| compound | theory | remark | density (d) [g/cm³] |
|---|---|---|---|
| non-crystalline SiHfON (29.8 at.% Si, 6.1 at.% Hf, 48.7 at.% O and 15.4 at.% N) | ML-r2SCAN+rVV10 | a learned potential made the glass | 3.61 |
| non-crystalline tantalum hafnium titanium oxide (Hf/(Ta+Hf+Ti) = 0.21, Ti/(Ta+Hf+Ti) = 0.08) | ML-r2SCAN+rVV10 | a learned potential made the glass | 7.68 |
| non-crystalline Si–Te–Se (37 at.% Si, 31 at.% Te and 32 at.% Se) | ML-r2SCAN+rVV10 | a learned potential made the glass | 3.73 |
| amorphous Al41Hf34Zr25 oxide | ML-r2SCAN+rVV10 | a learned potential made the glass | 6.26 |
| non-crystalline SiHfON (24.4 at.% Si, 10 at.% Hf, 59 at.% O and 6.6 at.% N) | ML-r2SCAN+rVV10 | a learned potential made the glass | 4.23 |
| non-crystalline lanthanum silicon hafnium oxide (Si/(La+Si+Hf) = 0.38, Hf/(La+Si+Hf) = 0.09) | ML-r2SCAN+rVV10 | a learned potential made the glass | 5.34 |
| amorphous Fe27Co55Y13B5 | ML-DFT-r2SCAN | a learned potential made the glass | 7.39 |
| non-crystalline Sn–Se–S (38 at.% Sn, 20 at.% Se and 42 at.% S) | ML-r2SCAN+rVV10 | a learned potential made the glass | 4.53 |
| non-crystalline Sb–Te–Se–S (23 at.% Sb, 4 at.% Te, 33 at.% Se and 40 at.% S) | ML-r2SCAN+rVV10 | a learned potential made the glass | 4.15 |
| amorphous Sn62Zr28Si10 oxynitride with 28% N | ML-r2SCAN+rVV10 | a learned potential made the glass | 5.94 |
| non-crystalline indium silicon titanium oxide (Si/(In+Si+Ti) = 0.28, Ti/(In+Si+Ti) = 0.19) | ML-r2SCAN+rVV10 | a learned potential made the glass | 5.06 |
| non-crystalline tin gallium aluminum oxide (Ga/(Sn+Ga+Al) = 0.3, Al/(Sn+Ga+Al) = 0.23) | ML-r2SCAN+rVV10 | a learned potential made the glass | 5.65 |
| amorphous B22S51Se27 | ML-r2SCAN+rVV10 | a learned potential made the glass | 2.64 |
| a-Zr–Nb–B (64 at.% Zr, 17 at.% Nb and 19 at.% B) | ML-DFT-r2SCAN | a learned potential made the glass | 6.60 |
| non-crystalline Sb–P–Te–Se (32 at.% Sb, 13 at.% P, 33 at.% Te and 22 at.% Se) | ML-r2SCAN+rVV10 | a learned potential made the glass | 5.32 |
| a-CoSi (atomic ratio Co:Si = 70:30) | ML-DFT-r2SCAN | a learned potential made the glass | 7.54 |
| non-crystalline Zr–P–N (36 at.% Zr, 51 at.% P and 13 at.% N) | ML-DFT-r2SCAN | a learned potential made the glass | 4.84 |
| amorphous Ge13Ga12Se75 | ML-r2SCAN+rVV10 | a learned potential made the glass | 4.34 |
| a-Cu–W–P (72 at.% Cu, 7 at.% W and 21 at.% P) | ML-DFT-r2SCAN | a learned potential made the glass | 8.54 |
| non-crystalline silicon germanium boron oxide (Ge/(Si+Ge+B) = 0.16, B/(Si+Ge+B) = 0.11) | ML-r2SCAN+rVV10 | a learned potential made the glass | 2.42 |
| non-crystalline SrMgYAlON (35.6 at.% Sr, 10.8 at.% Mg, 4.8 at.% Y, 2.7 at.% Al, 23.1 at.% O and 23.1 at.% N) | ML-r2SCAN+rVV10 | a learned potential made the glass | 4.12 |
| amorphous Hf46Lu33Ni21 oxide | ML-r2SCAN+rVV10 | a learned potential made the glass | 9.04 |
| amorphous Al83Hf17 oxide | ML-r2SCAN+rVV10 | a learned potential made the glass | 4.59 |
| non-crystalline gallium boron germanium oxide (B/(Ga+B+Ge) = 0.29, Ge/(Ga+B+Ge) = 0.19) | ML-r2SCAN+rVV10 | a learned potential made the glass | 4.12 |